# Approximate values from a learned model for materials that may not exist (not calculations)

With ML-r²SCAN, we obtain for YSc2Ir4Al (space group R-3m) a resistivity times mean free path of 94 ×10⁻¹⁶ Ω m².